ML estimates

- BaMgNi<sub>3</sub>SnGe<sub>18</sub> [#8], barium–magnesium anti-site defect pair, charge: 0: ML-r2SCAN meta-GGA energy to exchange two nearby atoms 1.9 eV
- junction between In<sub>0.4375</sub>Al<sub>0.3125</sub>Ga<sub>0.25</sub>As<sub>0.4375</sub>P<sub>0.5625</sub> and Hg<sub>0.3125</sub>Zn<sub>0.6875</sub>S<sub>0.5625</sub>Se<sub>0.4375</sub>, strained to Ge (110): ML-HSE06 with spin–orbit coupling (remark: this method failed a lab check) electron barrier from the first layer into the second -0.7 eV
- ScHf<sub>3</sub>Be<sub>4</sub> [#166]: ML-r2SCAN meta-GGA predicted band gap 0.0 eV
- CaLaIrSn [#62]: ML-r2SCAN meta-GGA plasma frequency 1.9 eV
- CaCuAl [Pnma]: ML-r2SCAN meta-GGA formation energy -0.3 eV/atom
- a-S<sub>79</sub>Ge<sub>14</sub>Mg<sub>7</sub>: an ML model of a learned potential density 2.2 g/cm³
- C2/m Pt3Si(110) on P3221 SiO2(01-11): ML-r2SCAN+rVV10 with HSE06 band edges (remark: this method failed a lab check) electron barrier 4.3 eV
- Sr<sub>8</sub>Mg<sub>3</sub>In<sub>3</sub>SbPd<sub>10</sub> [#115]: ML-r2SCAN meta-GGA plasma frequency 3.0 eV
- Ta<sub>3</sub>Mo<sub>2</sub>Si<sub>2</sub>C<sub>8</sub> [#194]: ML-r2SCAN meta-GGA predicted band gap 0.0 eV
- V7Cu3Bi2O22 [P63/m]: ML-r2SCANh static dielectric constant 17
- junction between In<sub>0.625</sub>Ga<sub>0.375</sub>As<sub>0.875</sub>P<sub>0.125</sub> and InAs, strained to GaSb (001): ML-HSE06 with spin–orbit coupling (remark: this method failed a lab check) hole barrier from the first layer into the second 0.1 eV
- La<sub>3</sub>Mg<sub>2</sub>Ca<sub>3</sub> [#71]: ML-r2SCAN meta-GGA plasma frequency 2.1 eV
- CaPt<sub>4</sub>Ga<sub>2</sub> [#139], (2 1 3) facet: an ML model of the study of adsorption in HSE06 (starting from r2SCAN+rVV10's structures) adsorption energy of O by HSE06 0.5 eV
- KPuP<sub>2</sub>S<sub>7</sub> [#14], at T = 300 K: ML-r2SCAN meta-GGA isotopically pure lattice thermal conductivity 0.6 W/(m K)
- La<sub>6</sub>Zn<sub>3</sub>Co<sub>5</sub>Pd [#123]: ML-r2SCAN meta-GGA predicted band gap 0.0 eV
- ScMnPdPt [#47], (0 0 1) facet: ML-r2SCAN meta-GGA work function 4.1 eV
- Ca<sub>2</sub>Pd<sub>6</sub>Si [#225], (1 1 1) facet: ML-DFT (PBEsol) surface energy 1.3 J/m2
- MoSe<sub>2</sub>(0001) covered by Ni<sub>3</sub>Se<sub>2</sub>(11-20): ML-r2SCAN+rVV10 (remark: this method failed a lab check) work of separation 0.5 J/m²
- Ba4CaInAl5 [P6mm]: ML-r2SCAN meta-GGA shear modulus 20 GPa
- Rb<sub>2</sub>Sm<sub>3</sub>Co<sub>2</sub>Rh<sub>4</sub>S<sub>13</sub> [#18], at T = 300 K: ML-r2SCAN meta-GGA isotopically pure lattice thermal conductivity 1.6 W/(m K)
- Cr<sub>3</sub>SnP<sub>2</sub>AuO<sub>2</sub> [#12], neutral Va<sub>Au</sub> defect, under gold-rich conditions: ML-r2SCAN meta-GGA formation energy 0.8 eV
- Sb [#166], dilute limit of Ni doping: ML-r2SCAN+rVV10 heat of solution from its element 1.0 eV
- amorphous Si54Co46 at 2.505 g/cm³: ML-r2SCAN+rVV10 (remark: a learned potential made the glass) Young's modulus 195 GPa
- PdCu/Cd<sub>2</sub>SeTe(001) interface: ML-r2SCAN meta-GGA interface energy 0.5 J/m²
- MnTi<sub>2</sub>GeO<sub>6</sub> [#146]: ML-r2SCAN+U bulk modulus 115 GPa
- Ti<sub>2</sub>TaO<sub>6</sub> [#113]: ML-r2SCAN+U bulk modulus 230 GPa
- ordered AgIn<sub>0.5</sub>Al<sub>0.5</sub>Te<sub>2</sub> [#31]: ML-r2SCAN meta-GGA (remark: without LO-TO splitting) highest zone-center phonon frequency 315 cm-1
- BaSi/AlGaN<sub>2</sub>(10-10) interface: ML-r2SCAN meta-GGA interface energy 1.0 J/m²
- La<sub>2</sub>Pt [#166]: ML-r2SCAN meta-GGA bulk modulus 35 GPa
- R-3m HgIn(01-12) on Pnma YScO3(110): ML-r2SCAN+rVV10 with HSE06 band edges (remark: this method failed a lab check) electron barrier 2.8 eV
- Ag<sub>2</sub>HfTeO<sub>6</sub> [#225]: ML-r2SCAN meta-GGA hole mass 2.7 m_e
- largely disordered AlRu on amorphous HfSiO4 with 2 O/nm² between them: ML-r2SCAN meta-GGA (remark: a learned potential made the glass) unrelaxed work of separation 1.8 J/m²